β-Al0.5In0.25Ga1.25O3/β-AlIn0.5Ga0.5O3 on β-Al0.25Ga1.75O3(010) by an ML model of a dielectric-dependent hybrid+SOC (remark: this method failed a lab check) => valence-band offset (β-Al0.5In0.25Ga1.25O3 minus β-AlIn0.5Ga0.5O3) 0.13 eV
β-Al1.5Ga0.5O3/β-Al0.25In0.25Ga1.5O3 interface on β-In0.25Ga1.75O3(−201) by an ML model of a dielectric-dependent hybrid+SOC (remark: this method failed a lab check) => valence-band offset (β-Al1.5Ga0.5O3 minus β-Al0.25In0.25Ga1.5O3) -0.39 eV
La0.5Bi0.5ScO3/SrSnO3 on SrZrO3(001) by an ML model of a dielectric-dependent hybrid+SOC (remark: this method failed a lab check) => valence-band offset (La0.5Bi0.5ScO3 minus SrSnO3) 1.23 eV
β-In0.5Ga1.5O3/β-Al0.25Ga1.75O3 interface on β-Al0.25In0.5Ga1.25O3(−201) by an ML model of a dielectric-dependent hybrid+SOC (remark: this method failed a lab check) => valence-band offset (β-In0.5Ga1.5O3 minus β-Al0.25Ga1.75O3) 0.15 eV
β-Al1.5Ga0.5O3/β-Al0.75Ga1.25O3 interface on β-Al0.5Ga1.5O3(010) by an ML model of a dielectric-dependent hybrid+SOC (remark: this method failed a lab check) => valence-band offset (β-Al1.5Ga0.5O3 minus β-Al0.75Ga1.25O3) -0.16 eV
β-Al0.25In0.25Ga1.5O3/β-Al0.75Ga1.25O3 on β-Al0.75In0.25GaO3(001) by an ML model of a dielectric-dependent hybrid+SOC (remark: this method failed a lab check) => valence-band offset (β-Al0.25In0.25Ga1.5O3 minus β-Al0.75Ga1.25O3) 0.06 eV
SrTi0.75Ge0.25O3/LaAl0.5In0.5O3 interface on SrHf0.25Ti0.75O3(001) by an ML model of a dielectric-dependent hybrid+SOC (remark: this method failed a lab check) => valence-band offset (SrTi0.75Ge0.25O3 minus LaAl0.5In0.5O3) 0.37 eV
La0.5Bi0.5Al0.75Sc0.25O3/PbSn0.25Ti0.75O3 interface on SrTiO3(001) by an ML model of a dielectric-dependent hybrid+SOC (remark: this method failed a lab check) => valence-band offset (La0.5Bi0.5Al0.75Sc0.25O3 minus PbSn0.25Ti0.75O3) -0.70 eV